Q: What does ML-r2SCAN meta-GGA give for ZnMnHfS4 (#74)?
A: The free-carrier plasma frequency is 0.96 eV.

Q: What does ML-r²SCAN and r²SCAN+rVV10 give for GaAlSe3 (Pnma)?
A: The high-frequency dielectric constant ε∞ is 5.99.

Task: estimate the ML-r2SCAN meta-GGA result for Sr2ZrSnSe6 (#146).
Answer: static dielectric constant κ 23.4

Q: What does ML-r2SCAN meta-GGA give for melt-quenched amorphous ZnO-MgO-SnO2-In2O3 (30.3 mol% MgO, 19.5 mol% SnO2 and 8.1 mol% In2O3, balance ZnO) (remark: a learned potential made the glass)?
A: The static k value is 13.3.